Estimates, from a fitted model

# ML-estimated fundamental band gap [electron volts]; ML-estimated shear modulus G [GPa]; ML-estimated highest optical phonon frequency [meV]; ML-estimated melting point [kelvins]; ML-estimated compression modulus [GPa]
Ni0.96Cu0.04I2: 2.1 10.3 28 873 18.5
Sr₂YSbO₆: 4.1 75 92 2465 144
Na₀.₁₅Li₀.₈₅NbO₃: 3.7 62 110 1439 121
Hf4I3O4: 1.1 34.9 75 1740 59
Gd₀.₉₈Eu₀.₀₀₉Pr₀.₀₀₁Tb₀.₀₁AlO₃: 7.1 122 92 2265 198
Be₀.₆₆Zn₀.₃₄O: 6.2 103 110 1963 183
S₃Pd: 1.4 17.3 60 775 27.7
K₀.₈Na₀.₂PrTe₂: 2.1 16.1 19 1457 26.9
Ti₂SnO₆ [No. 15]: 3.2 105 100 1927 201
SiSO: 5.6 21.6 120 1182 24.1
Lu₀.₂Y₀.₈VO₄: 3.7 53 110 2037 134
AlP₀.₈₉Sb₀.₁₁: 2.0 45.4 57 2002 85
KCd₉Ge₂P₉: 1.3 27.2 45 1125 57
Pr₄S₃O₄: 2.6 41.1 61 1902 93
Li₂Ti₅.₇Zr₀.₃O₁₃: 3.5 59 110 1721 129
CuAlS0.42Se1.58: 2.8 30.3 51 1413 80
europium(II) bromide (EuBr₂) [No. 62]: 3.5 12.0 19 1022 28.4
Rb₂Si₂Hg₃S₀.₁₆Te₇.₈₄: 1.5 9.1 52 792 17.9
ClNdO₃Te: 4.0 24.6 86 1269 53
GeZrO₃: 3.2 38.9 88 1402 58
Al₀.₁₃Ga₀.₈₇N [No. 186]: 3.7 114 93 2161 200
LiFeAg₂F₆: 3.0 20.0 71 819 56
Sb₃S₄: 1.7 15.2 41 816 25.5
LaTl2P2S7: 2.8 14.4 71 1054 27.8